Read every value below as a machine-learned estimate of what the stated method would give, not as a calculation or measurement. Some random noise has been added.

If ML-estimated r2SCAN is used for Sb on a host lattice site at an interface site in the amorphous HfO1.22N0.52/SiGe(001) stack (remark: an idealized interface; a learned potential made the glass), the resulting interfacial segregation energy (energy at the preferred interface site, taking the semiconductor interior as zero) is -0.3 eV.
Evaluating the segregation energy (negative when the best interface site is more stable than a site inside the semiconductor) for an interface between CuZn and Ge(001) containing N substituting for Ge (remark: an idealized interface) with ML-estimated r2SCAN gives -1.2 eV.
Q: What is the ML-estimated HSE06 binding energy (neutral pair relative to its separate neutral parts, positive if bound) for the V_O defect in CeO2 (Fm-3m) after capturing an extra Mn atom between lattice sites? A: 1.5 eV.
Here the work of separation (relaxed, with the impurity staying on whichever surface gives the lower energy) for an interface holding 1.4e15 F atoms per square centimetre between W(110) and β-YF3-type YF3(001) (remark: this method failed a lab check: a work of adhesion's change between two substrates) is given by ML-estimated r2SCAN+rVV10 as 0.54 J/m².
We consider a layer of Cr(110) on a substrate of VN(110) (rock salt structure) with 1.1e15 atoms/cm² of Mn sandwiched between them (remark: this method has passed no lab check, and failed one on pairs that react), for which the ML-estimated r2SCAN+rVV10 relaxed work of adhesion is 4.1 J/m2.
For a system consisting of the Al interstitial adjacent to the Ta interstitial in germanium, the ML-estimated HSE06 binding energy (separated minus paired, all defects neutral) is 1.32 eV.
ML-estimated r2SCAN predicts the impurity-modified work of separation for the Bi(0001)/TiSi2(010) (C49 structure) interface after the addition of Cl at 8.0 atoms per nm² (remark: not checked against measurements) to be 0.1 J/m².
The entry for a vacant Cu site as a nearest neighbour of a single Te atom replacing O in Cu2O (Pn-3m) (remark: all defects neutral) records the ML-estimated HSE06 binding energy as 1.14 eV.
The ML-estimated r2SCAN functional places the separation energy per unit area (after relaxation, impurity kept on the side that minimizes the energy) for the W(110)/Pd2Si(0001) (Fe2P structure) interface with 12.5 atoms of H per square nanometre (remark: not checked against measurements) at 1.51 J/m².
Evaluating the neutral-pair binding energy (positive when the pair is more stable than its separate neutral parts) for a complex of a single P atom replacing As and a single C atom replacing As at nearest-neighbour separation in zinc-blende BAs with ML-estimated HSE06 gives about 0.25 eV.
ML-estimated r2SCAN | a single S interstitial at the interface between Zn and SiGe(001) (remark: an idealized interface) | segregation energy (minimum dopant energy over interface sites minus its energy within the semiconductor) | about -2.4 eV
For Mo on the Ga sublattice and interstitial Nb side by side in zinc-blende GaAs, the ML-estimated HSE06 pair stabilization energy (energy saved by combining two neutral defects into a neutral complex) is 1.9 eV.
If you need the complex binding energy (sum of the two neutral formation energies minus that of the neutral pair) for an interstitial F atom next to vanadium at a site normally held by In in bixbyite In2O3, ML-estimated HSE06 gives 3.2 eV.
The defect-defect binding energy that ML-estimated HSE06 assigns to a single N vacancy next to Zr at an interstitial site in Si2N2O (Cmc21) (remark: all defects neutral) is 3.6 eV.
For the pair binding energy (energy of the isolated neutral defects minus that of the neutral pair) for the 1NN complex of Re substituting for Si with a vacant Si site in SiGe, the ML-estimated HSE06 value is 0.4 eV.
As for the defect in Ge (Fd-3m) made by adding a single vanadium interstitial to a vacancy whose nearest neighbours include three Bi (remark: all defects neutral), the binding energy of the added interstitial with ML-estimated HSE06 comes out at 1.3 eV.
Based on ML-estimated HSE06, the binding energy for one Ag atom adsorbed on the sheet in the first coordination shell of the Zr_Mo substitutional defect in monolayer MoS2 (remark: all defects neutral) is estimated at 1.9 eV.
